Machine-learning estimates, not calculations

estimated r2SCAN+rVV10 predicts that TmAu (110) (Pm3̄m) covered by CoPt (001) (P4/mmm) has an ideal work of separation (W_sep) of 3.78 J/m2.